Neural-network predictions for real and hypothetical materials (not first-principles results):

crystal  symmetry  system  theory  remark  result
tetragonal LaCuOS (102)/rhombohedral Ba<sub>2</sub>NF (10-14)  -  -  ML-r2SCAN+rVV10 with HSE06 band edges  -  valence offset (film less substrate) -0.12 eV
a-SiYTaON (31.5 at.% Si, 2.1 at.% Y, 1.4 at.% Ta, 55.9 at.% O and 9.1 at.% N)  -  -  an ML model of a learned potential  -  density 2.74 g/cm³
β-Al1.5Ga0.5O3/β-Ga2O3 on β-Ga2O3(001)  -  -  an ML model of a dielectric-dependent hybrid+SOC  this method failed a lab check  hole barrier from the first layer into the second -0.26 eV
crystalline MoNb on amorphous Al<sub>2</sub>O<sub>3</sub>  -  -  ML-r2SCAN  a learned potential made the glass; this method failed a lab check  effective work function 4.11 eV
monoclinic Na<sub>2</sub>W<sub>2</sub>O<sub>7</sub>  C2/m  -  ML-PBEsol  -  shear modulus 17.0 GPa
tetragonal Ti<sub>3</sub>Sb<sub>2</sub>O  P4/mmm  -  ML-r2SCAN  -  shear modulus 32.6 GPa
trigonal Ge<sub>2</sub>Sb<sub>2</sub>Te<sub>5</sub> (0001)/tetragonal BaWO<sub>4</sub> (001)  -  -  ML-r2SCAN+rVV10 with HSE06 band edges  -  valence offset (film less substrate) 3.42 eV
cubic MoO<sub>3</sub>  I23  T = 300 K  ML-r2SCAN  -  isotopically pure lattice thermal conductivity 4.9 W/(m K)
tetragonal Sr<sub>2</sub>PtCu<sub>3</sub>Ge<sub>4</sub>  P-4m2  -  ML-r2SCAN  -  bulk modulus 86 GPa
monoclinic Na<sub>2</sub>MgMnF<sub>8</sub>  C2/m  -  ML-r2SCAN+U  -  predicted band gap 3.26 eV
rhombohedral MgPbN<sub>2</sub>  R-3m  -  ML-HSEsol  -  energy of formation 0.06 eV per atom
La<sub>0.5</sub>Y<sub>0.5</sub>Al<sub>0.5</sub>Sc<sub>0.5</sub>O<sub>3</sub>/KTaO<sub>3</sub> grown on K<sub>0.5</sub>Ag<sub>0.5</sub>TaO<sub>3</sub>(001)  -  -  an ML model of a dielectric-dependent hybrid+SOC  this method failed a lab check  electron barrier from the first layer into the second -2.77 eV